Estimates for ideal, clean interfaces

{"formula": "Sr(111)/CaO(110)", "xc": "ML-predicted r2SCAN+rVV10", "remark": "this method failed a lab check: a work of adhesion's change between two substrates", "work of separation (WoS) [J m-2]": 1.1}
{"formula": "film of cubic ScPdSb(110) on orthorhombic La3TaO7(001)", "xc": "ML-predicted r2SCAN+rVV10", "work of interfacial separation [J m-2]": 1.45}
{"formula": "Ibam V6Si5(010) on I41/a SrWO4(112)", "xc": "ML-predicted r2SCAN+rVV10", "remark": "this method failed a lab check: work of separation", "work of interfacial separation [J m-2]": 1.34}
{"formula": "film of cubic MgAg(110) on orthorhombic Nb3B4(001)", "xc": "ML-predicted r2SCAN+rVV10", "work of interfacial separation [J m-2]": 2.72}
{"formula": "P-31m Ta2N(10-10) on R-3m Sr2NI(10-14)", "xc": "ML-predicted r2SCAN+rVV10", "remark": "this method failed a lab check: work of separation", "work of interfacial separation [J m-2]": 1.52}
{"formula": "film of tetragonal CrO2(100) on orthorhombic Mo2C(101)", "xc": "ML-predicted r2SCAN+rVV10", "work of interfacial separation [J m-2]": 3.03}
{"formula": "film of rhombohedral Ni3S2(10-11) on tetragonal InGaSb2(001) [zincblende (100)]", "xc": "ML-predicted r2SCAN+rVV10", "remark": "this method failed a lab check: work of separation", "work of interfacial separation [J m-2]": 0.93}
{"formula": "In(101) on SiO2(111) (α-cristobalite structure)", "xc": "ML-predicted r2SCAN+rVV10", "remark": "this method failed a lab check: a work of adhesion's change between two substrates", "work of separation (WoS) [J m-2]": 0.53}